We used a machine-learned model to estimate what the named method would give for every value below; these are not calculations or measurements. Some random noise has been added.

Density functional theory with ML-r2SCAN puts the interfacial work of separation (both surfaces relaxed, impurity retained by the one that binds it more strongly) for the interface between NiAl(110) and ε-TaN-type TaN(11-20) containing F at 0.17 monolayer coverage (remark: not checked against measurements) at about 0.6 J/m².
What does ML-r2SCAN+rVV10 give for the relaxed adhesion energy (work per area to split the interface, minimized over which surface keeps the impurity) of Ce(111) on C54-type TiSi2(111) with 13.4 atoms of S per square nanometre between them (remark: this method has passed no lab check, and failed one on pairs that react)? 0.84 J/m2.
Turning to the interface between CuAu(101) and rhombohedral oxyfluoride-type YOF(0001) containing H at 0.61 monolayer coverage (remark: not checked against measurements), the ML-r2SCAN interfacial work of separation (both surfaces relaxed, impurity retained by the one that binds it more strongly) amounts to 0.2 J/m2.
The relaxed separation energy per unit area for an overlayer of In(101) on tetragonal zirconia-type ZrO2(001) with 5.8 atoms of N per square nanometre at the buried interface (remark: not checked against measurements), according to ML-r2SCAN, is about 0.8 J/m2.
Our ML-r2SCAN+rVV10 estimate of the relaxed work of separation (cost per unit area of detaching the film, with the impurity on the more favourable face) for the K(110)-on-TiAl-ended antiperovskite-type Ti3AlC(001) interface carrying 7.2e14 atoms/cm² of O (remark: this method has passed no lab check, and failed one on pairs that react) is about 0.7 J/m2.
ML-r2SCAN predicts the relaxed interfacial work of separation for an overlayer of Cu(001) on TaN(110) (rock salt structure) with 2.4e14 atoms/cm² of N at the buried interface (remark: not checked against measurements) to be 2.1 J/m².
When a layer of Sn(100) on a substrate of Ta-ended ε-Fe2N-type Ta2N(0001) with a sheet density of 6.6e14 H atoms per cm² sandwiched between them (remark: not checked against measurements) is treated with ML-r2SCAN, the relaxed work of separation (impurity left on the energetically preferred surface) is 2.04 J/m².
According to ML-r2SCAN+rVV10, the work of separation (relaxed, with the impurity staying on whichever surface gives the lower energy) for Ir(111)/B-ended aluminium diboride-type VB2(0001) with Al at an areal density of 9.3 nm^-2 between film and substrate (remark: this method has passed no lab check, and failed one on pairs that react) equals 3.7 J/m2.
As for an interface holding O impurities at 2.3e14 cm⁻² between Pd(111) and wurtzite-type ZnO(11-20) (remark: not checked against measurements), the relaxed work of separation (impurity left on the energetically preferred surface) with ML-r2SCAN comes out at 0.9 J/m2.
In the ML-r2SCAN description of HfO2(210) (polar orthorhombic hafnia structure) coated with TiAl(101), with Mn at a dose of 1.1e15 cm^-2 at the boundary (remark: not checked against measurements), the relaxed film-substrate work of separation is about 1.9 J/m².
Applied to the In(101)-on-TaN-ended ε-Fe2N-type Ta2N(11-21) interface carrying 8.8e14 C atoms per square centimetre (remark: this method has passed no lab check, and failed one on pairs that react), ML-r2SCAN+rVV10 gives the relaxed work of separation as 1.07 J/m².
According to ML-r2SCAN, the film-substrate work of separation (including relaxation, with the impurity remaining on the surface where it is more stable) for the interface between Ag(001) and TaSi2(0001) (C40 structure) containing O impurities at 1.0e15 cm⁻² (remark: not checked against measurements) equals 0.55 J/m2.
In this work, the relaxed adhesion energy (work per area to split the interface, minimized over which surface keeps the impurity) for a layer of TiN(001) on a substrate of TiSi(210) (FeB structure) with 0.55 ML of N sandwiched between them (remark: not checked against measurements) at the ML-r2SCAN level is 0.4 J/m2.
For the separation energy per unit area (after relaxation, impurity kept on the side that minimizes the energy) for the interface between AgMg(110) and Mg-ended MgB2(0001) (aluminium diboride structure) containing 3.3 atoms of F per square nanometre (remark: not checked against measurements), the ML-r2SCAN value is 1.33 J/m2.
In ML-r2SCAN+rVV10, the relaxed separation work associated with C40-type TaSi2(11-21) coated with Au(111), with 1.0e15 atoms/cm² of Ti at the boundary (remark: this method has passed no lab check, and failed one on pairs that react) is 4.3 J/m2.
If ML-r2SCAN+rVV10 is used for an overlayer of Ag(001) on tugarinovite-type MoO2(100) with H at 1.05 monolayer coverage at the buried interface (remark: this method has passed no lab check, and failed one on pairs that react), the resulting work of separation (relaxed separated slabs minus the joined interface, per unit area, with the impurity on its preferred side) is 1.2 J/m2.
